Surrogate-model predictions

| Formula | Case | Functional | Result |
|---|---|---|---|
| α-Al2O3 | In occupying one Al site adjacent to a single F atom replacing O | surrogate HSE06 | charge-neutral pair binding energy 1.25 eV |
| baddeleyite-type HfO2 | Be_Hf-F_O complex | ML-predicted HSE06 | energy released by the reaction Be_Hf(-2) + F_O(+1) → Be_Hf–F_O(-1) 1.17 eV |
| zinc-blende GaP | one Na atom in an interstitial position next to the Cl_P substitutional defect | ML-predicted HSE06 | binding energy (positive if they attract) (Cl_P(0) + Na_i(+1) → Cl_P–Na_i(+1)) 0.25 eV |
| silicon | Ge-on-Si substitution directly beside one Mn atom in an interstitial position | ML-estimated HSE06 | binding energy (Fermi level at mid-gap) 0.05 eV |